Estimates from a network trained on simulations for real and hypothetical materials (not calculations):

compound & space group & method & result \\
\hline
CdIn$_2$PbO$_6$ & R3, rhombohedral & ML-r2SCAN meta-GGA & hydrostatic d coefficient magnitude 3.77 pC/N \\
Fm-3m YSe(100) on I-42d AgInSe2(103) & - & ML-r²SCAN+rVV10 & smallest cross-interface atomic separation 2.79 angstrom \\
TiAl$_7$Zn$_{16}$Cu$_8$ & Pmmm, orthorhombic & ML-r2SCAN meta-GGA & N(E$_F$) 0.246 per eV per atom \\
Hf$_5$Ti$_{10}$MnSi$_{16}$ & C2/m, monoclinic & ML-r2SCAN meta-GGA & calculated density 6.34 g cm⁻³ \\